Machine-learning estimates.

tetragonal Au2BaNi15Sr4Zr2 (P-4m2); ML-r²SCAN; plasma frequency: 2.31 eV
MgTi6N4 (Cmcm); ML-r²SCAN; plasma frequency: 2.74 eV
monoclinic Ca8IrSn2 (C2/m); ML-r²SCAN; plasma frequency: 1.72 eV
CaV4Sn6 (I-42m); ML-r²SCAN; plasma frequency: 1.34 eV
cubic GaIr2Li2Zn3 (Pn-3m); ML-r²SCAN; plasma frequency: 5.90 eV
tetragonal Al5NiO4 (P4/mmm); ML-r²SCAN; plasma frequency: 4.28 eV
Sc3TiGa4 (Pmma); ML-r²SCAN; plasma frequency: 2.72 eV
tetragonal Ca2CuGa3KPd6 (P-4m2); ML-r²SCAN; plasma frequency: 4.44 eV